Estimated by a model fitted to DFT

molybdenite (MoS2) in P63/mmc, Re on Mo's site next to interstitial Na
functional: ML-estimated HSE06
remark: shallow levels aren't counted
position of the +2/+1 level above the VBM: 0.58 eV

α-Al2O3, Cu_i defect and one Fe atom in place of a host Al atom side by side
functional: estimated HSE06
remark: shallow levels aren't counted
-2/-3 level, VBM-referenced: 8.08 eV

InGaZnO4 in P2/m, nearest-neighbour configuration of the Hf_In substitutional defect and substitutional Ca on the Zn site, an ordered alloy
functional: ML-predicted HSE06
complex binding energy, Ca_Zn(0) + Hf_In(+1) → Ca_Zn–Hf_In(+1): 0.13 eV

alpha-GaN, first-neighbour pair formed by the K_i defect and O at an interstitial site
functional: ML-estimated HSE06
remark: shallow levels aren't counted
energy of the +1/-1 transition above the valence band top: 2.15 eV